crystal  symmetry  case  method  surface energy γ [J m⁻²]
(010)-oriented Au₆Sn₅ surface  C2/c  -  ML-r²SCAN  0.59
Zr5Al6  Cmmm  (010) surface  ML-r²SCAN  1.76
(101̄0)-oriented La₃Y₂Si₅ surface  P6₃/mmc  -  ML-GGA-PBEsol  1.13
Hf2Ti19In39  Pmmm  (010) surface  ML-r²SCAN  1.08